Estimates, from a fitted model

For each compound: ML-estimated in-plane lattice constant [Å]; ML-estimated volume per atom [Å³]; ML-estimated formation enthalpy [eV/atom]; ML-estimated Debye temperature [K]; ML-estimated bulk modulus [GPa]
Sm25Ti49P33 (P-6m2): 5.178 18.31 -1.1 380 113
NdCr0.4Co1.6Si2 (I4/mmm): 4.089 15.61 -0.68 433 123
K2NaInF6 (Fm-3m): 8.94 15.59 -3.0 339 39.8
Tb2NbFeO7 (Fd-3m): 8.71 12.20 -3.1 461 176
BaEuO3 (R-3c): 6.143 16.44 -3.1 313 102
SrBe2P2 (P-3m1): 3.857 17.38 -0.9 515 77
BaCd(SCN)4 (I-4): 10.49 20.8 -0.20 185 13.8
CaP10Pd2 (P42/nnm): 9.37 18.38 -0.44 408 81